Estimated by a model fitted to DFT

compound & symmetry & system & functional & remark & result \\
\hline
monoclinic zirconium(IV) oxide & - & pair made of a gallium dopant on a zirconium site and a rhenium dopant on a zirconium site & estimated HSE06 hybrid DFT & shallow levels aren't counted & trap level E$_{t}$ − E$_{v}$ (−3/−2) 4.96 eV \\
monoclinic hafnium(IV) oxide & - & pair made of an arsenic dopant on a hafnium site and a tungsten dopant on a hafnium site & estimated HSE06 hybrid DFT & shallow levels aren't counted & trap level E$_{t}$ − E$_{v}$ (−3/−1) 4.71 eV \\
3C-carborundum & F$\bar{4}$3m, #216 & pair made of an arsenic dopant on a carbon site and an oxygen dopant on a carbon site & ML-predicted HSE06 hybrid DFT & shallow levels aren't counted & trap level E$_{t}$ − E$_{v}$ (+1/+3) 1.17 eV \\
ZB gallium monoarsenide & - & pair made of a carbon dopant on an arsenic site and a lutetium dopant on a gallium site & ML-estimated HSE06 hybrid DFT & - & binding energy of the complex (> 0 is attractive) for Fermi energy at the valence band edge 0.25 eV \\
alpha-quartz SiO2 & P3221 & Sc on Si's site next to Sn on Si's site & ML-predicted HSE06 hybrid DFT & - & binding energy of the complex (> 0 is attractive) for Sc$_{\mathrm{Si}}^{-1}$ + Sn$_{\mathrm{Si}}^{0}$ ⇌ (Sc$_{\mathrm{Si}}$–Sn$_{\mathrm{Si}}$)$^{-1}$ -0.12 eV \\
w-aluminium nitride & - & pair made of an oxygen dopant on a nitrogen site and an oxygen dopant on a nitrogen site & surrogate HSE06 hybrid DFT & shallow levels aren't counted & trap level E$_{t}$ − E$_{v}$ (0/+2) 4.26 eV \\
β-gallium sesquioxide & - & vacancy-mediated manganese diffusion on the gallium sublattice, charge state -3 & ML-estimated r2SCAN meta-GGA & - & migration barrier 2.07 eV \\
bixbyite diindium trioxide & - & pair made of a silicon dopant on an indium site and the nickel interstitial & ML-estimated HSE06 hybrid DFT & - & binding energy of the complex (> 0 is attractive) for Fermi energy at the conduction band edge 0.65 eV \\
theta-aluminum(III) oxide & C2/m, #12 & pair made of a titanium dopant on an aluminum site and a zirconium dopant on an aluminum site & surrogate HSE06 hybrid DFT & - & binding energy of the complex (> 0 is attractive) for Ti$_{\mathrm{Al}}^{0}$ + Zr$_{\mathrm{Al}}^{0}$ ⇌ (Ti$_{\mathrm{Al}}$–Zr$_{\mathrm{Al}}$)$^{0}$ 0.75 eV \\
ZB indium monophosphide & - & pair made of a gallium dopant on a phosphorus site and a gallium dopant on a phosphorus site & ML-estimated HSE06 hybrid DFT & shallow levels aren't counted & trap level E$_{t}$ − E$_{v}$ (0/+2) 0.62 eV \\
2H-moly disulfide & P6$_{3}$/mmc, #194 & pair made of a fluorine dopant on a sulfur site and an iron dopant on a molybdenum site & estimated HSE06 hybrid DFT & - & binding energy of the complex (> 0 is attractive) for F$_{\mathrm{S}}^{+1}$ + Fe$_{\mathrm{Mo}}^{0}$ ⇌ (F$_{\mathrm{S}}$–Fe$_{\mathrm{Mo}}$)$^{+1}$ 0.06 eV \\
Ni & Fm-3m & Sc migration by the vacancy mechanism, fcc, on Ni's site, paired with a vacancy of Ni & ML-r2SCAN meta-GGA & - & migration barrier 1.38 eV \\
wurtzite gallium mononitride & - & pair made of a fluorine dopant on a nitrogen site and the nickel interstitial & surrogate HSE06 hybrid DFT & shallow levels aren't counted & trap level E$_{t}$ − E$_{v}$ (+2/+3) 0.38 eV \\
Ge & Fd-3m & P migration by the interstitial mechanism, diamond-cubic, charge +1 & estimated r2SCAN meta-GGA & - & migration barrier 0.56 eV \\
diamond cubic elemental silicon & Fd$\bar{3}$m, #227 & pair made of arsenic on a lattice site and the vanadium interstitial & estimated HSE06 hybrid DFT & - & binding energy of the complex (> 0 is attractive) for As$_{\mathrm{Si}}^{+1}$ + vanadium$_{\mathrm{i}}^{0}$ + e⁻ ⇌ (As$_{\mathrm{Si}}$–vanadium$_{\mathrm{i}}$)$^{0}$ 0.49 eV \\
hexagonal boron nitride & - & interstitial aluminum (Al$_{\mathrm{i}}$) diffusion, charge state -1 & estimated r2SCAN meta-GGA & - & migration barrier 0.38 eV \\